# A fitted model's guesses for materials that may not exist

Formula  Space group  Functional  Plasma energy [eV]
Sr4Ca12Ru3Pt  C2221  ML-r²SCAN+rVV10  1.95